Estimated by a model fitted to DFT

At the ML-predicted HSE06 level, a K_Hf substitution next to interstitial Mn in monoclinic HfO2 (P21/c) (remark: shallow levels aren't counted) shows a transition level above valence band (-1/-2) of 3.55 eV. According to surrogate HSE06, Sr on Ga's site next to Ti on Ga's site in wurtzite GaN (P63mc) (remark: shallow levels aren't counted) has a E(+1/0) − E_VBM of 0.31 eV. At the ML-estimated HSE06 level, the Nb_Zr-Zn_Zr complex in monoclinic ZrO2 (remark: shallow levels aren't counted) shows a -2/-3 level, VBM-referenced of 4.82 eV. At the ML-predicted HSE06 level, an empty Si lattice site as a nearest neighbour of Cl occupying one C site in 3C-SiC (F-43m) (remark: shallow levels aren't counted) shows a transition level for 0/-1 relative to the VBM of 2.23 eV. According to ML-HSE06, interstitial F next to interstitial Mn in c-Si (remark: shallow levels aren't counted) has a ε(+2/+1) above the valence band maximum of 0.09 eV. At the ML-HSE06 level, the Mg_Hf-O_i pair in Hf0.5Zr0.5O2 in hafnia's polar orthorhombic form, with Hf and Zr in alternate (001) planes (remark: shallow levels aren't counted) shows a -2/-4 level, VBM-referenced of 2.63 eV. At the ML-estimated HSE06 level, one O atom in place of a host As atom immediately neighbouring O at a site normally held by As in cubic GaAs (remark: shallow levels aren't counted) shows a +2/0 thermodynamic level (from VBM) of 0.48 eV. According to ML-estimated HSE06, Ta replacing a Ga atom next to a Ti atom occupying a Ga site in β-Ga2O3 (remark: shallow levels aren't counted) has a +3/+2 level relative to the VBM of 2.82 eV. At the estimated HSE06 level, a K_Si substitution beside Hf replacing a Si atom in α-quartz SiO2 (remark: shallow levels aren't counted) shows a +1/0 level, VBM-referenced of 1.63 eV.